| compound | symmetry | functional | G [GPa] |
|---|---|---|---|
| Y₄Ga₂Fe₁₀SiB₃ | No. 164 | ML-LDA | 69 |
| aluminum indium gallium arsenide Al₄In₅Ga₆As₁₅ | No. 1 | ML-r²SCAN+rVV10 | 38.7 |
| Pb₂MgZn₇Ge₂O₈ | No. 1 | ML-r²SCAN+rVV10 | 25.4 |
| lead strontium zinc oxide PbSr₂₄Zn₇O₃₂ | No. 221 | ML-r2SCAN | 54 |